- orthorhombic Cr₆RhSb₅ (Immm): ML-r2SCAN best-axis ρλ 21 ×10⁻¹⁶ Ω m²